{"formula": "amorphous Se59Si34Te7", "xc": "ML-r2SCAN+rVV10", "remark": "a learned potential made the glass", "Young's modulus E [GPa]": 13.5}
{"formula": "MoMg3N4", "sg": "Pmn21", "case": "Al(Mg) center", "xc": "ML-r2SCAN with HSE06 band edges", "remark": "further charges may be stable", "E(+1/0) - E_VBM [eV]": 3.44}